At the ML-r2SCAN level, tetragonal Hf2Ti6VSb3 (P4/mmm) shows a reflectivity for light of wavelength 650 nm of 53 %. According to ML-r2SCAN, tetragonal TaGe3Zn2 (P4/mmm) has a mean imaginary part of the interband dielectric function from 800 to 2500 nm of 32. At the ML-r2SCAN level, monoclinic Na2ZnZr3O8 (P2_1) shows an electron polaron stabilization energy of 244 meV. At the ML-r²SCAN and r²SCAN+rVV10 level, Cs3SbTe3 (P213) shows a reflectance in the transparent region below the gap of 0.13. At the ML-r2SCAN level, orthorhombic Ba3Sr4Ag4 (Immm) shows an interband contribution to ε_2 at 1 eV of 28. At the ML-r2SCAN level, orthorhombic Rb3CuSi4 (Pmmn) shows a hole DOS mass m_dh of 2.7 m₀. At the ML-r2SCAN level, tetragonal LaPt2W4 (I4/mmm) shows an electronic density of states N(E_F) with SO coupling of 0.62 per eV per atom. According to ML-r2SCAN, orthorhombic NiZn2Al (Cmcm) has an elastic stiffness C44 of 67 GPa. According to ML-r²SCAN+rVV10, a (100) slab of monoclinic Rb3UNp2S6 (C2/m) has an average surface stress (f_xx + f_yy)/2 (positive in tension) of 0.3 N/m. According to ML-r2SCAN, tetragonal GdAgS2 (P-42_1m) has a maximum d_33 over all directions of 2 pC/N. At the ML-r²SCAN+rVV10 level, monoclinic Sn4GeSe4 (C2/m) shows a plasma frequency along the direction where it is highest of 1.6 eV. According to ML-r²SCAN with HSE06's shift, amorphous Si57Nb43 oxynitride with 73% N (remark: a learned potential made the glass; this method failed a lab check) has an index of refraction at 633 nm of 2.34. According to ML-r2SCAN, monoclinic Li14Mg2Co4O15 (C2/m) has a VB1–VB2 splitting of 0.01 eV. At the ML-r2SCAN level, triclinic Lu4Nb4SiB4N4 (P-1) shows an interband contribution to ε_2 at 0.5 eV of 41. According to ML-r2SCAN, orthorhombic MgCu3Ni4 (Pmma) has a reflectivity for light of wavelength 550 nm of 60 %. According to ML-r²SCAN+SOC, PbSnH4 (P2/m) has a spin-splitting coefficient α for conduction electrons of 0.000 eV Å. According to ML-r²SCAN+U and HSE06, monoclinic Na3LiCrSbO6 (C2) has a maximum g_33 over all directions of 22 mV m/N. According to ML-r2SCAN, CoSbSe3 (Pnma) has an E_coh per atom of 3.3 eV atom⁻¹. At the ML-r²SCAN+rVV10 level, cubic Cs2Tm2Mn2Se3O3 (P-43m) (at T = 300 K) shows a C_V of 1.5 MJ/(m³ K). At the ML-r2SCAN level, Y6MnSi2S14 (P3) shows a spacing between the uppermost valence band and the next one of like spin of 0.00 eV. According to ML-r2SCAN, rhombohedral AcTaFe2Co (R-3m) has a solar absorptance at zero transmittance of 42 %. At the ML-r2SCAN level, rhombohedral SrNiPdSn (R3m) shows a bulk modulus of elasticity of 60 GPa. At the ML-r2SCAN level, monoclinic Ag12Sn4H21F7 (Cm) shows a F_vib(1000 K) of -221 meV/atom. At the ML-r²SCAN+rVV10 level, TiN(001) on N-ended Ti3AlN(001) (antiperovskite structure) shows an interfacial distance of 2.1 angstrom.